Rough figures, taken from calculations and perturbed at random.

Approximate r2SCAN unrelaxed Wad for the a-ZrO₂/Zr₃Rh interface (remark: a learned potential made the glass): 3.8 J/m^2.
For a system consisting of the Ru (11-20)/ML HfSe₂ contact, the approximate r²SCAN+rVV10 work per unit area to rigidly separate the interface is 2.0 J/m^2.
For the NbN (100)/ML α-In₂Se₃ (octahedral In down) contact (remark: the sheet didn't stay whole), we find the approximate r²SCAN+rVV10 work per unit area to rigidly separate the interface to be about 1.9 J/m^2.
For the a-HfO₂/largely disordered Hf₃Ca interface, with 4.5 interfacial O atoms per nm² (remark: a learned potential made the glass), the approximate r2SCAN unrelaxed Wad is 3.56 J/m^2.
Evaluating the work per unit area to rigidly separate the interface for the TiN (100)/ML ZrNCl contact with approximate r²SCAN+rVV10 gives 1.4 J/m^2.
According to approximate r²SCAN+rVV10, the work per unit area to rigidly separate the interface for the Td-WTe₂/ML BiOBr contact equals 0.48 J/m^2.
